Surrogate-model predictions

1. Cr(110) in contact with CoSi₂(110): surrogate r2SCAN+rVV10 (remark: this method has passed no lab check, and failed one on pairs that react) work of separation 4.07 J/m2
2. film of P6/mmm ScB₂(101̄1) on Fm3̄m NbN(100): surrogate r2SCAN+rVV10 work of separation 2.32 J/m2
3. Pm-3m LaPd3(110) on Cmcm Fe3Al2Si4(010): surrogate r2SCAN+rVV10 work of separation 3.73 J/m2
4. film of P6₃/mmc Co(0001) on Cmcm CrB(021): surrogate r2SCAN+rVV10 work of separation 5.54 J/m2
5. film of P6₃/mcm Zr₅Al₃C(101̄0) on Pnma PdGe(111): surrogate r2SCAN+rVV10 work of separation 3.03 J/m2
6. P-4m2 AlGaAs2(100) [zincblende (110)] on Pnma PrScO3(001): surrogate r2SCAN+rVV10 work of separation 1.87 J/m2
7. film of P4₂/mnm SnO₂(100) on Pnnm PtO₂(110): surrogate r2SCAN+rVV10 work of separation 0.96 J/m2
8. Fm-3m TaN(100) on P63/mmc Ti2InN(0001): surrogate r2SCAN+rVV10 work of separation 4.24 J/m2
9. film of P4̄m2 AlInP₂(112) [zincblende (110)] on Pnma SrSnO₃(001): surrogate r2SCAN+rVV10 work of separation 1.75 J/m2
10. film of C2/m NbSb₂(201̄) on R3̄m Sr₃P₂O₈(011̄2): surrogate r2SCAN+rVV10 (remark: this method failed a lab check: work of separation) work of separation 0.49 J/m2
11. Cmcm CaTi2O4(010) on Cmc21 WP2(010): surrogate r2SCAN+rVV10 work of separation 1.95 J/m2
12. film of I4₁md NbP(103) on P6₃/mmc Cr₂AlC(0001): surrogate r2SCAN+rVV10 work of separation 4.36 J/m2
13. film of P6̄2m Pt₂Ge(101̄1) on Fm3̄m PbTe(110): surrogate r2SCAN+rVV10 (remark: this method failed a lab check: work of separation) work of separation 1.41 J/m2
14. film of Pm3̄m LuPd(100) on R3̄ NaBiO₃(0001): surrogate r2SCAN+rVV10 (remark: this method failed a lab check: work of separation) work of separation 7.47 J/m2
15. film of Pm3̄m SrTl(110) on Fm3̄m ZrN(100): surrogate r2SCAN+rVV10 work of separation 1.16 J/m2
16. film of R3̄m Ti₅Al₂C₃(0001) on Fm3̄m LaH₂(111): surrogate r2SCAN+rVV10 work of separation 2.05 J/m2
17. film of Pnma Sb₂Se₃(101) on Fm3̄m MgO(100): surrogate r2SCAN+rVV10 work of separation 0.29 J/m2
18. I4/mmm TiAl3(001) on Fd-3m ZnCr2O4(100): surrogate r2SCAN+rVV10 (remark: this method failed a lab check: work of separation) work of separation 2.92 J/m2
19. film of Fm3̄m ScB₁₂(100) on F4̄3m BN(100): surrogate r2SCAN+rVV10 (remark: this method failed a lab check: work of separation) work of separation 5.94 J/m2
20. film of Pm3̄m SrMg(110) on Fm3̄m Pd(110): surrogate r2SCAN+rVV10 work of separation 3.35 J/m2
21. film of Pm3̄m TmTl(111) on I4/mcm Mo₂B(101): surrogate r2SCAN+rVV10 work of separation 2.99 J/m2
22. film of R32 Ni₃Se₂(101̄1) on Pm3̄m HfRu(110): surrogate r2SCAN+rVV10 work of separation 2.61 J/m2
23. Fe(110) on MgB2(10−11) (aluminium diboride structure): surrogate r2SCAN+rVV10 (remark: this method has passed no lab check, and failed one on pairs that react) work of separation 4.01 J/m2
24. film of Fd3̄m LaPt₂(110) on C2/m Pt₃Si(101̄): surrogate r2SCAN+rVV10 work of separation 3.85 J/m2
25. film of P4₂/mnm MoO₂(100) on P6₃/mmc CuScO₂(112̄2): surrogate r2SCAN+rVV10 (remark: this method failed a lab check: work of separation) work of separation 1.59 J/m2
26. film of R3̄c LaCuO₃(112̄0) on P4/mmm TiAl(001): surrogate r2SCAN+rVV10 work of separation 6.64 J/m2
27. film of I4̄2d AgGaS₂(101) on I4/mmm Sm₂O₂Te(103): surrogate r2SCAN+rVV10 work of separation 0.7 J/m2
28. film of Pnnm PtGe₂(110) on P4₂/mnm TiO₂(100): surrogate r2SCAN+rVV10 (remark: this method failed a lab check: work of separation) work of separation 0.5 J/m2
29. W(110) in contact with CaTiO₃(100): surrogate r2SCAN+rVV10 (remark: this method failed a lab check: a work of adhesion's change between two substrates) work of separation 1.96 J/m2
30. film of I4₁/amd Sn(101) on R3̄m Ba₃V₂O₈(0001): surrogate r2SCAN+rVV10 (remark: this method failed a lab check: work of separation) work of separation 0.39 J/m2
31. film of Pm3̄m Cu₃Au(100) on Fm3̄m Pt(100): surrogate r2SCAN+rVV10 work of separation 4.31 J/m2
32. film of P6₃/mmc NbSe₂(0001) on P6/mmm BaAg₅(101̄0): surrogate r2SCAN+rVV10 work of separation 1.63 J/m2